C5H4ClIO (space group Pna21); ML-r2SCAN+rVV10 shifted to the HSE06 gap; zero-frequency electronic refractive index: 1.8
Rb3Ni2PaO6 (space group C2/m); ML-r2SCAN+U shifted to the HSE06 gap; zero-frequency electronic refractive index: 1.9
Br8CsSr2Y (space group P-1); ML-r2SCAN+rVV10 shifted to the HSE06 gap; zero-frequency electronic refractive index: 1.7
magnesium metasilicate (MgSiO3) (space group Fddd); ML-r2SCAN shifted to the HSE06 gap; zero-frequency electronic refractive index: 1.6
ClGe10H13O4S2 (space group P21); ML-r2SCAN+rVV10 shifted to the HSE06 gap; zero-frequency electronic refractive index: 2.1
PO5F (space group P1); ML-r2SCAN+rVV10 shifted to the HSE06 gap; zero-frequency electronic refractive index: 1.54
Br2FPZn3 (space group Pm); ML-r2SCAN+rVV10 shifted to the HSE06 gap; zero-frequency electronic refractive index: 2.1
AtBr2K (space group R-3m); ML-r2SCAN+rVV10 shifted to the HSE06 gap; zero-frequency electronic refractive index: 1.9
C17H21ClO (space group P21); ML-r2SCAN+rVV10 shifted to the HSE06 gap; zero-frequency electronic refractive index: 1.7
K2PaSe6Y2 (space group C2/m); ML-r2SCAN+rVV10 shifted to the HSE06 gap; zero-frequency electronic refractive index: 2.2
Cs2F4O2S (space group P21/m); ML-r2SCAN shifted to the HSE06 gap; zero-frequency electronic refractive index: 1.49
BCuO8P2Rb (space group P-1); ML-r2SCAN shifted to the HSE06 gap; zero-frequency electronic refractive index: 1.57